Formula; Symmetry; Method; Volume-normalized absorption cross section of a small nanosphere in water (700–1350 nm) [μm²/μm³]
LaYMg2; Imm2, #44; ML-r2SCAN; 5.4
DyCoGe; Pnma, #62; ML-r2SCAN; 5.7
Sr3InZn; P21/m; ML-r2SCAN; 6.7
La2Ag2Sc3; C2/m, #12; ML-r2SCAN; 4.9
Mn4Ir5Si; P4/mmm, #123; ML-r2SCAN; 4.4
NbW4Al; C2/m, #12; ML-r2SCAN; 3.5
Rh8C5; C2/m, #12; ML-r2SCAN; 4.5
Rh3Ge; Imma; ML-r2SCAN; 3.3
TaNiZn3; Pmm2, #25; ML-r2SCAN; 5.0
Rh2PdSi3; Pnma, #62; ML-r2SCAN; 5.6
Sr2CuZnAl6; P4mm, #99; ML-r2SCAN; 5.6
Zr2TaCo; P4/mmm, #123; ML-r2SCAN; 4.2